crystal, space group, theory, Abbe number
Rb2KLaF6, "P21/c, #14", ML-r²SCAN shifted to the HSE06 gap, 89
Na2H2Te, "Pm, #6", ML-r²SCAN shifted to the HSE06 gap, 12.3
Rb7DyFe6S2(AsS4)8, "P-1, #2", ML-r²SCAN+U shifted to the HSE06 gap, 7.4
Li2La6O9F2, Cc, ML-r²SCAN shifted to the HSE06 gap, 40.8
CsNaScCl5, "C2/c, #15", ML-r²SCAN+rVV10 shifted to the HSE06 gap, 35.0
RbLi3Se2, "C2/m, #12", ML-r²SCAN shifted to the HSE06 gap, 18.1
Ba2Ca6MnTi7O24, "Cmm2, #35", ML-r²SCAN+U shifted to the HSE06 gap, 17.3
RbKNa2Li12Hf4O16, I4/m, ML-r²SCAN shifted to the HSE06 gap, 48.0
K2LiCrO4, "C2/m, #12", ML-r²SCAN+U shifted to the HSE06 gap, 20.8
Ni2ZrCl8, "I222, #23", ML-r²SCAN shifted to the HSE06 gap, 24.2
CaVP2Cl7, "I-4, #82", ML-r²SCAN+U shifted to the HSE06 gap, 23.8
RbLiTcBr6, "P312, #149", ML-r²SCAN+rVV10 shifted to the HSE06 gap, 8.0
barium borate (BaB2O4), "Cccm, #66", ML-r²SCAN shifted to the HSE06 gap, 73
Sc3Zr2(CO3)5F2, "C2/m, #12", ML-r²SCAN+U shifted to the HSE06 gap, 16.2
BeGa2GeN4, "C2221, #20", ML-r²SCAN shifted to the HSE06 gap, 29.3
GdSc3Pd4F24, "C2/m, #12", ML-r²SCAN shifted to the HSE06 gap, 13.8
WO2ClF, Cc, ML-r²SCAN shifted to the HSE06 gap, 15.7
Ag4BrCl3, Cmm2, ML-r²SCAN+rVV10 shifted to the HSE06 gap, 17.6
KMn3TlO4, "Ibam, #72", ML-r²SCAN+rVV10 shifted to the HSE06 gap, 8.6
LiBaLuCl6, P312, ML-r²SCAN+rVV10 shifted to the HSE06 gap, 45.2
strontium chloride (SrCl2), "P42/mnm, #136", ML-r²SCAN+rVV10 shifted to the HSE06 gap, 46.9
La3Ge6N11, "P4bm, #100", ML-r²SCAN shifted to the HSE06 gap, 24.5
KPuV2O8, "C2/m, #12", ML-r²SCAN+U shifted to the HSE06 gap, 14.5
C13H32Br2Cl2O2, "P1, #1", ML-r²SCAN+rVV10 shifted to the HSE06 gap, 57.1